Estimated by a model fitted to DFT

1. P63/mmc zirconium(0001) with an I4/mcm Hf2Ge(101) overlayer: ML-r2SCAN+rVV10 ideal work of separation (W_sep) 3.47 J/m²
2. P63mc cadmium selenide (11-20) with an Immm K2PtS2(001) overlayer: ML-r2SCAN+rVV10 ideal work of separation (W_sep) 0.27 J/m²